Estimated by a model fitted to DFT

| formula | symmetry | system | theory | remark | result |
|---|---|---|---|---|---|
| wurtzite GaN | P6_3mc | Na_i–In_Ga | ML-predicted HSE06 | - | binding energy (positive if they attract) (In_Ga(0) + Na_i(+1) → In_Ga–Na_i(+1)) 0.07 eV |
| 4H-SiC | - | B_C–Ag_C | ML-estimated HSE06 | - | binding energy (positive if they attract) (between neutral defects) 1.63 eV |
| β-Ga2O3 | - | Ni_i–Cl_i | ML-predicted HSE06 | - | binding energy (positive if they attract) (Cl_i(+1) + Ni_i(+2) → Cl_i–Ni_i(+3)) -0.48 eV |
| c-In2O3 | - | S_O–Hf_In | ML-HSE06 | - | binding energy (positive if they attract) (Hf_In(+1) + S_O(+6) → Hf_In–S_O(+7)) -1.72 eV |
| wurtzite BeO | P63mc | K on Be's site next to interstitial H | ML-HSE06 | shallow levels aren't counted | transition level above valence band (+2/+1) 0.7 eV |
| rhombohedral LaAlO3 | - | Ge_Al–Ba_La | estimated HSE06 | - | binding energy (positive if they attract) (between neutral defects) 4.8 eV |
| molybdenite (MoS2) | P6_3/mmc | Ti_Mo–K_Mo | ML-HSE06 | - | binding energy (positive if they attract) (K_Mo(0) + Ti_Mo(-1) → K_Mo–Ti_Mo(-1)) 1.23 eV |
| diamond-cubic Ge | - | Sn_Ge–O_Ge | ML-HSE06 | shallow levels aren't counted | transition level above valence band (0/-1) 0.69 eV |
| zircon (ZrSiO4) | - | Cl_i–Zn_Zr | ML-HSE06 | shallow levels aren't counted | transition level below conduction band (-2/-3) 1.53 eV |
| m-HfO2 | - | Zr_Hf–As_Hf | ML-predicted HSE06 | - | binding energy (positive if they attract) (Fermi level at the host's own trapped hole's level) 0.04 eV |
| α-quartz GeO2 | - | diffusion of interstitial B, q=+1 | ML-r2SCAN | - | migration barrier 1.72 eV |
| zinc blende AlAs | - | V_Al-mediated Sr_Al diffusion, q=-4 | ML-HSE06 | - | migration barrier 2.27 eV |